Neither calculated nor measured, every value below is a machine-learned model's estimate of what the named method would find. Some random noise has been added.

The ML-predicted HSE06 data give the pair binding strength (energy by which the neutral pair lies below its separate neutral constituents) for the first-neighbour pair formed by Mn on the Si sublattice and the vanadium interstitial in SiGe, ordered as zinc blende (the real alloy is random) as 2.82 eV.
With ML-predicted r2SCAN, the dopant segregation energy (best interface site relative to the semiconductor interior, negative if the interface is preferred) for the Bi-on-Si substitution at the buried interface of Ir2Si-covered Si(110) (remark: an idealized interface) is -1.1 eV.
For the work of adhesion (energy per area to part the interface into relaxed surfaces, leaving the impurity where the energy is lower) of an interface holding 3.3 atoms of N per square nanometre between Bi(0001) and A-type sesquioxide-type La2O3(0001) (remark: this method failed a lab check: a work of adhesion's change between two substrates), ML-predicted r2SCAN+rVV10 yields 0.17 J/m2.
The ML-predicted HSE06 prediction for the neutral-state binding energy of GaN containing an extra Li atom between lattice sites and interstitial Pd as nearest neighbours is 1.74 eV.
For ZnSe (F-43m) containing the Br-on-Se substitution and La at a site normally held by Zn as nearest neighbours, the binding energy (separated minus paired, all defects neutral) expected from ML-predicted HSE06 is about 0.4 eV.
System: the Cu(001)-on-ZrN(001) (rock salt structure) interface carrying 8.4e14 atoms/cm² of H (remark: not checked against measurements); functional: ML-predicted r2SCAN; separation energy per unit area (after relaxation, impurity kept on the side that minimizes the energy): 1.11 J/m2.
The short answer is that the ML-predicted r2SCAN best-site segregation energy for N occupying one Ge site at the Ge(110) face beneath a layer of EuSi2 (ThSi2 type) (remark: an idealized interface) is -4.3 eV.
If you need the pair dissociation energy (energy needed to split the neutral pair into isolated neutral defects) for a defect pair in SiGe, ordered as zinc blende (the real alloy is random) with interstitial Cr next to substitutional Be on the Si site, ML-predicted HSE06 gives 2.02 eV.
Question: For MoSi2(001) (molybdenum disilicide structure) coated with Tl(0001), with a sheet density of 5.9e14 H atoms per cm² at the boundary (remark: this method has passed no lab check, and failed one on pairs that react), what is the work of adhesion (energy per area to part the interface into relaxed surfaces, leaving the impurity where the energy is lower) in ML-predicted r2SCAN+rVV10? Answer: 1.3 J/m2.
For the binding energy (neutral pair relative to its separate neutral parts, positive if bound) of Ca occupying one Si site next to interstitial Mn in silicon, ML-predicted HSE06 yields 2.34 eV.
For the Sc_Si substitutional defect in the first coordination shell of an extra Mn atom between lattice sites in silicon, we find the ML-predicted HSE06 pair binding energy (energy of the isolated neutral defects minus that of the neutral pair) to be 1.9 eV.
If ML-predicted HSE06 is used for F at an interstitial site and the Re-on-Ge substitution in adjacent positions in the SiGe lattice, the resulting neutral complex binding energy is about 0.9 eV.
In the case of the H_i defect as a nearest neighbour of substitutional Si on the O site in wurtzite BeO, the defect binding energy (pair and separate parts all uncharged, positive means bound) from ML-predicted HSE06 is 4.9 eV.
